Values estimated by a neural network for materials that may not exist

formula & symmetry & functional & electron polaron effective mass [m₀] \\
\hline
Be2Ga2Se2S3 & P21 & ML-r2SCAN+rVV10 and r2SCAN & 0.4 \\